Estimates from a network trained on simulations for materials that may not exist (not first-principles results)

| formula | space group | method | average electron effective mass [m_e] |
|---|---|---|---|
| Y3W2SbO12 | Pc | ML-DFT-r2SCAN | 3.5 |
| tetragonal K7RbPb4F24 | P42/mnm, #136 | ML-DFT-r2SCAN | 1.14 |
| tetragonal MgSc2Fe2O7 | I4/mmm, #139 | ML-HSE06 with spin-orbit coupling where it matters, over all directions | 6.5 |
| Y3AsO6 | R3m | ML-DFT-r2SCAN | 1.31 |
| RbTiF4 | Pnma | ML-r2SCAN+U | 24.8 |
| Mn3GaCo2F16 | P-1 | ML-r2SCAN+U+rVV10 | 4.7 |
| orthorhombic Na3Hg21Te16I8Br7 | Cmcm, #63 | ML-r2SCAN+rVV10 | 0.227 |
| MnGa2MoO8 | Cmmm | ML-r2SCAN+U | 0.99 |